Surrogate-model predictions

Formula & Space group & System & Method & Remark & Result \\
\hline
zinc(II) oxide & - & N_{O}–K_{i} & ML-HSE & shallow levels aren't counted & transition level above valence band (+1/0) 0.85 eV \\
diamond cubic Si & Fd-3m & interstitial Li next to interstitial Si & ML-HSE & shallow levels aren't counted & transition level above valence band (+1/0) 0.6 eV \\
aluminium nitride & - & Sc_{Al}–Ni_{i} & ML-estimated HSE & shallow levels aren't counted & transition level above valence band (+2/+1) 1.15 eV \\
beta-trisilicon tetranitride & - & Na_{Si}–Cr_{i} & estimated HSE & shallow levels aren't counted & transition level above valence band (-1/-2) 2.93 eV \\
indium(III) phosphide & - & Mn_{i}–P_{i} & surrogate HSE & shallow levels aren't counted & transition level above valence band (+1/0) 0.82 eV \\
zinc blende ZnS & F-43m & As_{Zn}–C_{Zn} & ML-HSE & shallow levels aren't counted & transition level above valence band (+3/+1) 1.11 eV \\
hafnium orthosilicate & I41/amd & N_{O}–Zn_{Hf} & ML-estimated HSE & shallow levels aren't counted & transition level above valence band (0/-1) 2.18 eV \\
InGaZnO4 & P2/m & As on In's site next to F on O's site, an ordered alloy & ML-HSE & shallow levels aren't counted & transition level above valence band (+3/+1) 2.02 eV \\
alpha-quartz germanium oxide & - & Sb_{Ge}–Se_{O} & ML-predicted HSE & shallow levels aren't counted & transition level above valence band (+1/0) 4.37 eV \\
bixbyite In2O3 & Ia-3 & As on In's site next to Ga on In's site & estimated HSE & shallow levels aren't counted & transition level above valence band (+2/0) 2.33 eV \\
monoclinic hafnium dioxide & - & Na_{Hf}–Sr_{Hf} & ML-estimated HSE & shallow levels aren't counted & transition level above valence band (0/-1) 0.88 eV \\
gallium(III) nitride & - & Hf_{Ga}–Li_{Ga} & ML-HSE & shallow levels aren't counted & transition level above valence band (0/-1) 0.73 eV \\
2H-tungsten(IV) selenide & - & Nb_{W}–Zn_{W} & ML-predicted HSE & shallow levels aren't counted & transition level above valence band (-1/-2) 0.83 eV \\
tetragonal strontium titanium oxide & I4/mcm & Cl_{O}–Ni_{i} & ML-HSE & shallow levels aren't counted & transition level above valence band (+3/+2) 1.89 eV \\
β-gallia & C2/m & Mo_{Ga}–Ti_{Ga} & ML-HSE & shallow levels aren't counted & transition level above valence band (+3/+2) 1.69 eV \\
magnesia & - & complex formed by P at the Mg position and a vanadium interstitial defect & estimated HSE & shallow levels aren't counted & transition level above valence band (0/-1) 5.55 eV \\